Machine-learning estimates, not calculations

With surrogate HSE06, we obtain for I migration by the vacancy mechanism in SiC [P63mc] (4H, on Si's site, paired with a vacancy of Si, charge +1) a migration barrier of 5.97 eV.